# Approximate values from a learned model for materials that may not exist (not calculations)

* orthorhombic Mn3TeSe2 in Cmcm, #63: ML-r²SCAN+rVV10 predicted electronic band gap 1.07 eV
* triclinic V2LuLaSr4O12 in P-1, #2: ML-r2SCAN predicted electronic band gap 2.40 eV
* orthorhombic CaMgS2 (calcium magnesium sulfide) in Cmcm, #63: ML-r2SCAN predicted electronic band gap 3.18 eV
* orthorhombic V-Rh-Sn compound V2Rh5Sn in Pbam, #55: ML-r2SCAN predicted electronic band gap 0.00 eV
* V4Zn2O in C2/m: ML-PBEsol predicted electronic band gap 0.00 eV
* monoclinic Ca4C2N2OF8 in C2/c, #15: ML-r2SCAN predicted electronic band gap 5.59 eV
* ScGa4N5 in P3m1: ML-r2SCAN predicted electronic band gap 1.91 eV
* La2AsS in R-3m: ML-r²SCAN+rVV10 predicted electronic band gap 0.00 eV
* triclinic C12H15NO3 in P-1, #2: ML-r²SCAN+rVV10 predicted electronic band gap 3.05 eV
* tetragonal ONiMnGe2 in I-4m2, #119: ML-r2SCAN predicted electronic band gap 0.00 eV
* rhombohedral Ca-La-Zn compound Ca2La2Zn3 in R-3m, #166: ML-r2SCAN predicted electronic band gap 0.00 eV
* tetragonal Ce-Sc-Cu-Ga compound Ce2ScCu3Ga4 in P-4m2, #115: ML-r2SCAN predicted electronic band gap 0.00 eV
* orthorhombic ordered Ta2Ge0.5Si2.5 in Pmma, #51: ML-r2SCAN predicted electronic band gap 0.00 eV
* trigonal Zn2Ca2O2TeSe in P3m1, #156: ML-r2SCAN predicted electronic band gap 1.40 eV
* Mg3FeInN4 in P-1: ML-r2SCAN predicted electronic band gap 1.10 eV
* monoclinic Cs2Mo5O16 (cesium molybdenum oxide) in C2/c, #15: ML-r2SCAN predicted electronic band gap 3.24 eV